amorphous Te74Ge15Sb11
functional: an ML model of a learned potential
density: 5.64 g/cm³

Y2Ta2Ni5Se9 [P4mm]
functional: ML-HSE06
predicted band gap: 0.00 eV

PtHf8Sn4Te8 [R-3m]
functional: ML-r²SCAN
predicted band gap: 0.00 eV

HgCdS2 [P3m1], Cd on Hg's site
functional: ML-DD-RSH-CAM
remark: further charges may be stable
transition level above valence band (+1/0): 0.08 eV